| Formula | Symmetry | Case | Theory | Remark | Result |
|---|---|---|---|---|---|
| glassy HfO₂-doped La₂O₃ (13.1 mol% HfO₂) | - | - | ML-r2SCAN+rVV10 | a learned potential made the glass | ρ 6.43 g/cm³ |
| Ta2Ti2GeB4 | P63/mmc | - | ML-r²SCAN | - | predicted bandgap energy 0.00 eV |
| InSbS | P3m1 | - | ML-r2SCAN+rVV10 | - | modulus of rigidity (G) 13.5 GPa |
| Pb₈O₃(B₂O₅)(BO₃)₂ | Aea2 | - | ML-r²SCAN | - | predicted bandgap energy 3.09 eV |
| Sc4Ru3Rh | I422 | - | ML-r²SCAN | - | K_0 148 GPa |
| Y₆Mg₇ZnSe₁₇ | Fd3̄m | Mg(Y), growth conditions giving the lowest defect formation energy | ML-r2SCAN+rVV10 with HSE06 band edges | further charges may be stable | defect formation energy with E_F halfway between the VBM and CBM 0.42 eV |
| GaAs (111)B/Cs₂O (0001) | - | - | ML-r2SCAN+rVV10 with HSE06 band edges | - | VBO (film − the substrate) 0.45 eV |
| SrAcFeTaO₆ | P2₁ | - | ML-r2SCAN+U | without LO-TO splitting | top zone-centre optical mode 790 cm⁻¹ |
| Au₁₆Ga₃(111̄) | C2/c | - | ML-RPBE | - | electron work function 4.67 eV |
| UIBr3 | C2/m | (20-1) surface | ML-r²SCAN | - | adsorption energy of NH₃ calculated with the r²SCAN functional -0.74 eV |
| AlBe₂(101̄0) | P6₃/mmc | - | ML-r²SCAN | - | electron work function 4.32 eV |
| I4/mmm Ba2SnO4(001) on Pm-3m LaAlO3(110) | - | - | ML-r2SCAN+rVV10 with HSE06 band edges | - | VBO (film − the substrate) 1.29 eV |
| NaTlTcCl6 | P-31c | - | ML-r2SCAN+rVV10 | - | average electron effective mass 10.1 mₑ |
| Ga₂Re(101̄2) | P3̄m1 | - | ML-r²SCAN | - | adsorption energy of CO calculated with the r²SCAN functional -1.97 eV |
| Zr₃BeO | Cmcm | paired Be-on-Zr and Zr-on-Be antisites, charge: 0 | ML-r²SCAN | - | antisite pair formation energy (nearby sites) 3.72 eV |
| Ba₄Nd₄Sb₂SeO₁₄ | P1̄ | - | ML-DD-r2SCANH with spin-orbit coupling | 4f levels left out | predicted bandgap energy 4.55 eV |
| Zn₃InGaN₄ | P6₃mc | - | ML-r²SCAN | - | modulus of rigidity (G) 71 GPa |
| Na (100)/AlTaO₄ (010) | - | - | ML-r2SCAN+rVV10 with HSE06 band edges | this method failed a lab check | E_c − E_F at the interface 0.52 eV |
| ScCu₄Hf | F4̄3m | - | ML-r²SCAN | - | modulus of rigidity (G) 60 GPa |
| CdBr₂ (0001) [4H polytype] grown on ZnO (0001)A | - | - | ML-r2SCAN+rVV10 | this method failed a lab check | ideal work of separation 0.53 J/m^2 |
| ZnSe₂(100) | Pa3̄ | - | ML-r²SCAN | - | E_vac − E_VBM 5.15 eV |
| Sr₄Cd₂In₂Cu₂O₁₁ | P3̄m1 | - | ML-r2SCAN+rVV10 | - | isotropic average of the lattice thermal conductivity tensor at 300 K without isotopic disorder (phonon Boltzmann equation, r2SCAN meta-GGA) 3.9 W/m-K |
| interface of AlGaP (93.75% Al) with AlGaAs (68.75% Al) on a (110) GaAs substrate | - | - | ML-HSE06+SOC | this method failed a lab check | CBO (second layer − the first layer) 0.44 eV |
| Fe₃Al₂Si₄ (001) grown on TiC (100) | - | - | ML-r2SCAN+rVV10 | this method failed a lab check | ideal work of separation 3.11 J/m^2 |
| CsNa₂Cu₃As₂(0001) | R3̄m | from the bulk band edges | ML-HSE | - | E_vac − E_VBM 2.16 eV |
| Sr2ZrSiO6 | Fm-3m | (311) surface | ML-r²SCAN | - | E_vac − E_VBM 5.21 eV |
| Cr (110) on a MgF₂ (100) (rutile structure) substrate | - | - | ML-r2SCAN+rVV10 with HSE06 band edges | - | E_c − E_F at the interface 2.75 eV |
| Ta₂Sn₅S₃OF₆(001) | C2/c | from the bulk band edges | ML-HSE | - | E_vac − E_VBM 5.13 eV |
| stack of two Ta₂NiS₆ monolayers | - | - | ML-r2SCAN+rVV10 | this method failed a lab check | W_sep 0.328 J/m^2 |
| SrCaSn (100)/ScTaO₄ (010) | - | - | ML-r2SCAN+rVV10 with HSE06 band edges | - | VBO (film − the substrate) 5.01 eV |
| Ca₈In₄Sn₃Au₉ | P2/m | - | ML-r²SCAN | - | plasma frequency ω_p 3.48 eV |
| In0.125Al0.25Ga0.625Sb/Al0.4375Ga0.5625As0.25Sb0.75 on In0.0625Al0.4375Ga0.5As0.5Sb0.5(001) | - | - | ML-HSE06+SOC | this method failed a lab check | CBO (second layer − the first layer) 0.10 eV |